Note: every value here is a machine-learned estimate of the named method's result; none was calculated or measured. Some random noise has been added.

For the TaPt2 (relaxed from COD 1523693)/Si(001) interface with the Nb_i defect (remark: an idealized interface), ML-predicted r2SCAN gives the segregation energy as about -1.8 eV.
In ML-predicted r2SCAN+rVV10, the interfacial work of separation (both surfaces relaxed, impurity retained by the one that binds it more strongly) associated with the Ir(111)/rock salt-type TiN(110) interface after the addition of 1.1e15 S atoms per square centimetre (remark: this method has passed no lab check, and failed one on pairs that react) is 2.1 J/m².
Method: ML-predicted r2SCAN; property: relaxed work of adhesion; structure: Pd(111)/OsO2(110) (rutile structure) with 1.2e15 atoms/cm² of O between film and substrate (remark: not checked against measurements); value: 1.7 J/m2.
Within ML-predicted r2SCAN, the segregation energy per dopant atom for Be occupying one Si site at the SiGe(110) face beneath a layer of Nb3Rh (remark: an idealized interface) comes to -1.17 eV.
The entry for the nearest-neighbour pair of one Nb atom in an interstitial position and the Nb interstitial in germanium records the ML-predicted HSE06 neutral-pair binding energy (positive when the pair is more stable than its separate neutral parts) as about 2.0 eV.
With ML-predicted r2SCAN, the interfacial segregation energy for interstitial Zr located at the Si(001)/Cr3Si boundary (remark: an idealized interface) is about -2.7 eV.
ML-predicted HSE06 binding energy (energy released when two neutral defects form a neutral pair) for a defect pair in zircon, ZrSiO4 with the C-on-O substitution next to Ga substituting for Zr: 2.8 eV.
The work of separation (relaxed, with the impurity staying on whichever surface gives the lower energy) for Zr(0001) deposited over 1.9 atoms/nm² of N on Ti-ended aluminium diboride-type TiB2(0001) (remark: this method has passed no lab check, and failed one on pairs that react), according to ML-predicted r2SCAN+rVV10, is 4.35 J/m2.
Modelling Ag on the Mo sublattice adjacent to an added vanadium atom on top of the layer in monolayer MoSe2 with ML-predicted HSE06, one finds that the neutral complex binding energy is 3.3 eV.
According to ML-predicted r2SCAN, the interfacial segregation energy (energy at the preferred interface site, taking the semiconductor interior as zero) for one B atom in place of a host Ge atom at the junction of ZrNi2Ga (relaxed from COD 1522464) and Ge(110) (remark: an idealized interface) equals -0.9 eV.
For the sequential binding energy (energy with which the preformed neutral cluster holds one further neutral interstitial) for a vacancy with four In on neighbouring lattice sites in germanium after capturing an interstitial S atom, the ML-predicted HSE06 value is 3.88 eV.
The short answer is that the ML-predicted HSE06 pair binding energy (energy of the isolated neutral defects minus that of the neutral pair) for a single O atom replacing Ge and a single Zn interstitial in adjacent positions in the SiGe lattice is about 2.95 eV.
Estimated segregation energy (dopant energy at the best interface site minus that inside the semiconductor) for one Ga atom in place of a host Si atom at the Si(110) face beneath a layer of Al (remark: an idealized interface) (ML-predicted r2SCAN): -0.5 eV.
For reference, the ML-predicted HSE06 defect-defect binding energy for C occupying one Ge site next to a single H interstitial in Ge (Fd-3m) (remark: all defects neutral) is 1.83 eV.
ML-predicted r2SCAN | a single Pt interstitial at the interface of Na on Si(001) (remark: an idealized interface) | segregation energy per atom (most stable interface position minus a position inside the semiconductor) | about -1.9 eV
Question: For θ-Al2O3 with Nb occupying one Al site sitting right next to the Sc-on-Al substitution, what is the pair stabilization energy (energy saved by combining two neutral defects into a neutral complex) in ML-predicted HSE06? Answer: 1.0 eV.
Modelling one Mn atom in an interstitial position paired with a single Li atom replacing Si at nearest-neighbour distance in SiGe (F-43m) (remark: all defects neutral) with ML-predicted HSE06, one finds that the defect-pair binding energy is 2.3 eV.
Turning to SiO2 containing the Cu_Si substitutional defect and an interstitial C atom as nearest neighbours, the ML-predicted HSE06 pair binding energy (neutral charge states, negative if unbound) amounts to 4.9 eV.
